Within ML-r2SCAN meta-GGA, the L21 GaMnNi2 (110) surface is found to have a γ_surf of 1.69 J m-2.

Within ML-r2SCAN+rVV10, the (01-11) surface of PbTiI6 in P-3m1 is found to have a γ_surf of 0.18 J m-2.

the Cu3Ti (110) surface in P4/nmm, #129 was studied in ML-r2SCAN meta-GGA, where its γ_surf equals 1.82 J m-2.

Within ML-r2SCAN+rVV10, the GdK3O7Si2 (0001) surface in P63/mcm, #193 is found to have a γ_surf of 0.99 J m-2.

the Ti7Zn (301) surface in I4/mmm, #139 was studied in ML-r2SCAN meta-GGA, where its γ_surf equals 1.95 J m-2.

the PTe2Y4Zn (11-3) surface in P2/m, #10 was studied in ML-r2SCAN+rVV10, where its γ_surf equals 0.85 J m-2.

Within ML-r2SCAN+rVV10, the Au3In3IrS5 (10-2) surface in P-1, #2 is found to have a γ_surf of 0.65 J m-2.

Within ML-r2SCAN meta-GGA, the AsGaHK (20-1) surface in Cm, #8 is found to have a γ_surf of 0.41 J m-2.

Within ML-r2SCAN meta-GGA, the AlO7SbTi2 (001) surface in P1, #1 is found to have a γ_surf of 0.62 J m-2.

the Cs3SbSe3 (111) surface in P213, #198 was studied in ML-r2SCAN+rVV10, where its γ_surf equals 0.27 J m-2.

Within ML-r2SCAN+rVV10, the (0001) surface of RbTbS2 in R-3m is found to have a γ_surf of 0.62 J m-2.

Within ML-r2SCAN+rVV10, the As2Br2Cd3Hg (130) surface in P2/m, #10 is found to have a γ_surf of 0.35 J m-2.

Within ML-r2SCAN meta-GGA, the (100) surface of SrGe2O5 in Pnma is found to have a γ_surf of 0.59 J m-2.

Within ML-r2SCAN+rVV10, the BiLi5S4 (101) surface in Immm, #71 is found to have a γ_surf of 0.45 J m-2.

Within ML-r2SCAN+rVV10, the Ce2NpS6Tl3 (001) surface in C2/m, #12 is found to have a γ_surf of 0.42 J m-2.

the Hf3HgSr (011) surface in Cmcm, #63 was studied in ML-r2SCAN meta-GGA, where its γ_surf equals 1.17 J m-2.